These calculated values have been blurred a little, so none is exact

## ferroelectric orthorhombic HfO2, substitutional Y on the Hf site in the first coordination shell of the La-on-Hf substitution
approximate HSE06 results
remark: the host may rearrange around La_Hf–Y_Hf(+2); the host may rearrange around La_Hf(+1); the host may rearrange around Y_Hf(+1)
stabilization energy of the pair in La_Hf(+1) + Y_Hf(+1) → La_Hf–Y_Hf(+2): 0.58 eV